Machine-learning estimates, not calculations

P4/nmm Ta2Se(001)/I4/mcm V5Si3(110) was studied in ML-predicted r²SCAN+rVV10, where its work of separation equals 1.58 J/m². Pm-3m NiAl(110) on P63mc MoN(11-20) was studied in ML-predicted r²SCAN+rVV10, where its work of separation equals 2.91 J/m². Pnma PrScO3(001)/P4/nmm LaCuOSe(102) was studied in ML-predicted r²SCAN+rVV10, where its work of separation equals 1.2 J/m². Within ML-predicted r²SCAN+rVV10, Fm-3m Al(100) on Pm-3m TbMg(100) is found to have a work of separation of 2.42 J/m².